Surrogate-model predictions

## rhombohedral LaAlO3, complex of Be substituting for Al and substitutional Fe on the La sublattice
estimated HSE06 results
remark: shallow levels aren't counted
transition level above valence band (+3/+2): 0.07 eV

## SiGe, ordered as zinc blende (the real alloy is random), Sn substituting for Ge as a nearest neighbour of a single Si vacancy
ML-estimated HSE06 results
remark: shallow levels aren't counted
transition level for -1/-2 relative to the VBM: 0.81 eV

## α-quartz GeO2 [P3121], Mg on the Ge site beside C at an O site
estimated HSE06 results
remark: shallow levels aren't counted
position of the +2/+1 level above the VBM: 2.8 eV

## zincite (ZnO), In replacing a Zn atom paired with Ti in place of one Zn atom
ML-HSE06 results
remark: shallow levels aren't counted
position of the +3/+2 level above the VBM: 1.86 eV